According to ML-r2SCAN+rVV10 with HSE06 band edges, the CuZn(110)–single-layer ZrNCl interface (remark: this method failed a lab check) has an electron barrier height of 0.26 eV.
At the ML-r2SCAN+rVV10 with HSE06 band edges level, the graphite–single-layer MoSSe (S side down) interface (remark: this method failed a lab check) shows an electron barrier height of 0.21 eV.
At the ML-r2SCAN+rVV10 with HSE06 band edges level, the Td-MoTe2–single-layer GaSe interface (remark: this method failed a lab check) shows an electron barrier height of 1.35 eV.
According to ML-r2SCAN+rVV10 with HSE06 band edges, the Td-MoTe2–single-layer MoSe2 interface (remark: this method failed a lab check) has an electron barrier height of 0.94 eV.
According to ML-r2SCAN+rVV10 with HSE06 band edges, the Zn(0001)–single-layer α-In2Se3 (octahedral In down) interface (remark: this method failed a lab check) has an electron barrier height of -0.52 eV.
At the ML-r2SCAN+rVV10 with HSE06 band edges level, the VSe2–single-layer ZrNCl interface (remark: this method failed a lab check) shows an electron barrier height of 0.60 eV.
At the ML-r2SCAN+rVV10 with HSE06 band edges level, monolayer BiOCl on Ni(100) (remark: this method failed a lab check) shows an electron barrier height of -0.33 eV.
At the ML-r2SCAN+rVV10 with HSE06 band edges level, the RuO2(110)–single-layer ZrSe2 interface (remark: this method failed a lab check) shows an electron barrier height of 0.57 eV.
At the ML-r2SCAN+rVV10 with HSE06 band edges level, monolayer Sb2Te3 on Co(10-10) (remark: this method failed a lab check) shows an electron barrier height of -0.26 eV.
According to ML-r2SCAN+rVV10 with HSE06 band edges, the Pb(111)–single-layer WSi2N4 interface (remark: this method failed a lab check) has an electron barrier height of 0.64 eV.
At the ML-r2SCAN+rVV10 with HSE06 band edges level, monolayer phosphorene on TiS2 (remark: this method failed a lab check) shows an electron barrier height of 1.31 eV.
At the ML-r2SCAN+rVV10 with HSE06 band edges level, monolayer SnO on TiC(100) (remark: this method failed a lab check) shows an electron barrier height of 1.59 eV.
At the ML-r2SCAN+rVV10 with HSE06 band edges level, the ZrSiTe–single-layer GeS interface (remark: this method failed a lab check) shows an electron barrier height of 1.72 eV.
At the ML-r2SCAN+rVV10 with HSE06 band edges level, the TiC(100)–single-layer Bi2Te3 interface (remark: this method failed a lab check) shows an electron barrier height of -0.48 eV.
At the ML-r2SCAN+rVV10 with HSE06 band edges level, the NiAl(110)–single-layer ZrS2 interface (remark: this method failed a lab check) shows an electron barrier height of 0.39 eV.
At the ML-r2SCAN+rVV10 with HSE06 band edges level, the Os(0001)–single-layer Sb2Te3 interface (remark: this method failed a lab check) shows an electron barrier height of -0.22 eV.